{"formula": "RbSi2S3", "sg": "Cmcm", "xc": "ML-r²SCAN and HSE06", "highest polar LO phonon frequency [cm⁻¹]": 577}
{"formula": "CoMn12MgO2F26", "sg": "P2_1", "xc": "ML-r²SCAN+U and HSE06", "highest polar LO phonon frequency [cm⁻¹]": 590}
{"formula": "SeAsGa", "sg": "P3m1", "xc": "ML-r²SCAN and r²SCAN+rVV10", "highest polar LO phonon frequency [cm⁻¹]": 297}
{"formula": "MgBe2CdTe4", "sg": "I-42m", "xc": "ML-r²SCAN+rVV10 and r²SCAN", "highest polar LO phonon frequency [cm⁻¹]": 449}
{"formula": "Y2SeTiO7", "sg": "P-1", "xc": "ML-r2SCAN", "highest polar LO phonon frequency [cm⁻¹]": 860}
{"formula": "ZnB4O7", "sg": "Cmcm", "xc": "ML-r2SCAN", "highest polar LO phonon frequency [cm⁻¹]": 1354}
{"formula": "SrCa5O6", "sg": "C2/m", "xc": "ML-r2SCAN", "highest polar LO phonon frequency [cm⁻¹]": 552}
{"formula": "ordered AlAs0.75P0.25", "sg": "P-43m", "xc": "ML-r²SCAN+rVV10 and r²SCAN", "highest polar LO phonon frequency [cm⁻¹]": 440}
{"formula": "SnPdW", "sg": "F-43m", "xc": "ML-r2SCAN", "highest polar LO phonon frequency [cm⁻¹]": 219}
{"formula": "InAgK2P2", "sg": "Ibam", "xc": "ML-r²SCAN and r²SCAN+rVV10", "highest polar LO phonon frequency [cm⁻¹]": 290}
{"formula": "Mo2Mg3O9", "sg": "P-1", "xc": "ML-r²SCAN and PBEsol+U", "highest polar LO phonon frequency [cm⁻¹]": 1007}
{"formula": "HoMg2H7", "sg": "P32", "xc": "ML-r2SCAN", "highest polar LO phonon frequency [cm⁻¹]": 1494}
{"formula": "Ti2MnNiO7", "sg": "C2", "xc": "ML-r²SCAN+U and HSE06", "highest polar LO phonon frequency [cm⁻¹]": 920}
{"formula": "YF5", "sg": "C2/c", "xc": "ML-r²SCAN+rVV10 and r²SCAN", "highest polar LO phonon frequency [cm⁻¹]": 707}
{"formula": "InDyO3", "sg": "P6_3/mmc", "xc": "ML-r2SCAN", "highest polar LO phonon frequency [cm⁻¹]": 635}
{"formula": "MgSr2P2", "sg": "P1", "xc": "ML-r²SCAN+rVV10 and r²SCAN", "highest polar LO phonon frequency [cm⁻¹]": 367}